Learned estimates of DFT results for known or invented materials (not simulated directly)

Compound  Symmetry  System  Method  Remark  Result
orthorhombic Sr9Cu2Bi12  Ima2, #46  -  ML-r²SCAN+rVV10  -  shear modulus μ 18.5 GPa
Pt3Sn(111) on ZnTiO3(0001) (ilmenite structure)  -  -  ML-r²SCAN+rVV10  this method failed a lab check  separation work 1.19 J m-2
amorphous Li66Sr34 oxide  -  -  ML-r²SCAN+rVV10  a learned potential made the glass  Young's modulus of elasticity 60 GPa
largely disordered lutetium in contact with amorphous hafnium silicate, with 7 O/nm² at the interface  -  -  ML-r²SCAN  a learned potential made the glass; this method failed a lab check  WF_eff 3.59 eV
monoclinic C9H16N2O7S  P2_1, #4  at 300 K  ML-r²SCAN  -  phonon thermal conductivity of the isotopically pure crystal 1.24 W/(m·K)
triclinic AgHgBr2 (102) surface  P-1, #2  -  ML-r²SCAN+rVV10  -  E_surf 0.24 J m-2
Ga56Te32Sb12 glass  -  -  ML-r²SCAN+D3  a learned potential made the glass  predicted band gap excluding tail states 1.32 eV
amorphous SiO2/HfO2 with a mixed-oxide dipole layer (75% Tm, 25% Ti)  -  -  ML-r²SCAN  a learned potential made the glass; this method failed a lab check; the HfO2 is largely crystalline  threshold-voltage change (ΔVTH) -0.160 V
β-AlxIn1−xGaO3 (x = 0.75)–β-Al0.75In0.5Ga0.75O3 heterointerface on a (010) β-AlInO3 substrate  -  -  an ML model of a dielectric-dependent hybrid with spin–orbit coupling  this method failed a lab check  conduction band offset ΔEc (positive if lower in β-Al0.75In0.25GaO3) -0.48 eV
La2O3-SiO2-TiO2 glass (molar ratio 24.2:38.5:37.3)  -  -  an ML model of a learned potential  -  mass density (ρ) 4.63 g/cm3
Tb2Se3  R-3m  -  ML-r²SCAN+rVV10  without LO-TO splitting  highest phonon wavenumber at q = 0 (without LO–TO splitting) 193 cm^-1
Rh(001) on Ta2C(0001) (anti-CdI2 structure)  -  -  ML-r²SCAN+rVV10  this method failed a lab check  separation work 6.47 J m-2
orthorhombic Cu4Sn3  Pnma, #62  -  ML-r²SCAN  -  ΔEf 0.04 eV per atom
cubic In32SnP31  P-43m, #215  -  ML-HSE06  -  predicted band-gap energy 0.00 eV
Cu3Au(111) on ThO2(110) (fluorite structure)  -  -  ML-r²SCAN+rVV10  this method failed a lab check  separation work 0.94 J m-2
tetragonal Pd5Si7  I4mm, #107  -  ML-r²SCAN  -  ΔEf -0.26 eV per atom
Ni(001) on LaAlO3(10−10) (rhombohedral perovskite structure)  -  -  ML-r²SCAN+rVV10 with HSE06 band edges  -  n-type barrier height 1.97 eV
Ta2O5-TiO2-Nb2O5 glass (molar ratio 43.5:47.3:9.2)  -  -  ML-r²SCAN+rVV10  a learned potential made the glass  Young's modulus of elasticity 95 GPa
Li2Si2O5  P21  -  ML-r²SCAN  -  ΔEf -2.83 eV per atom
Ir3Zn in contact with amorphous alumina  -  -  ML-r²SCAN  a learned potential made the glass  unrelaxed work of separation 1.40 J m-2
SrMn2Co2Si  P6  (11-20) surface  ML-RPBE  -  C adsorption energy (RPBE) 1.66 eV
rhombohedral Al2O3  R-3c, #167  Fe_Al  ML-PBE0  further charges may be stable  donor level (+/0) above Ev 1.34 eV
monoclinic CsOH·3H2O (100) surface  P2_1/c, #14  -  ML-r²SCAN+rVV10  -  ionisation energy 5.72 eV
Cs2Sb12Pd6Se3S  P-3m1  -  ML-r²SCAN+rVV10  -  predicted band-gap energy 0.10 eV